orthorhombic MnPd2Pt (Pmmn, no. 59), (111)-oriented surface by ML-r²SCAN => work function 4.65 eV
VCo2Zr (I-4m2) by ML-r²SCAN => bulk modulus 159 GPa
hexagonal Ti (P6_3/mmc, no. 194), isolated Si solute atom by ML-r²SCAN => heat of solution from its element -1.37 eV
two-layer CrPS3 slab by ML-r2SCAN+rVV10 (remark: this method failed a lab check) => work of separation 0.270 J/m²
rhombohedral LiRhO2(0001) contacted by hexagonal Sc5Ge3(10-10) by ML-r2SCAN+rVV10 with HSE06 band edges (remark: this method failed a lab check) => electron barrier 0.61 eV
Pm-3n Nb3Te(110) on Fm-3m HoS(100) by ML-r2SCAN+rVV10 (remark: this method failed a lab check) => work of separation 2.23 J/m²
glassy 73.9SiO2-13.6Al2O3-12.5SrO (mol%) by ML-r²SCAN (remark: a learned potential made the glass) => static dielectric constant 5.61
rhombohedral YSbSe3 (R3m, no. 160), interchange of one Y atom and one Se atom, charge: 0 by ML-r2SCAN+rVV10 => energy to exchange two nearby atoms 5.63 eV